| formula | space group | system | functional | result |
|---|---|---|---|---|
| ThOS | P4/nmm | (001) surface | an ML model of the study of adsorption in HSE06+D4 (starting from r2SCAN's structures) | OH adsorption energy (HSE06+D4) 1.52 eV |
| Sr$_3$TeSe$_2$ | P-3m1, trigonal | - | ML-DFT-HSE06 | high-frequency dielectric constant 4.90 |
| Mo3W | Pm-3n | (100) surface | an ML model of the study of adsorption in HSE06+D4 (starting from r2SCAN's structures) | Cl adsorption energy (HSE06+D4) -2.50 eV |
| PbHf$_3$O$_8$ | P3$_2$21, trigonal | Pb_Hf–Hf_Pb double antisite, charge: 0 | ML-DFT-r2SCAN | energy cost of swapping two nearby atoms 1.10 eV |